Machine-learning estimates, not calculations

With ML-HSE06, we obtain for interstitial zirconium beside lanthanum replacing a zirconium atom in monoclinic ZrO2 a binding energy (positive if they attract) (Fermi level at the host's own trapped hole's level) of 0.42 eV.
Calculations on the Cl_N-N_i pair in wurtzite AlN (space group P63mc) with estimated HSE06 yield an energy released by the reaction Cl_N(+2) + N_i(+1) → Cl_N–N_i(+3) of -2.14 eV.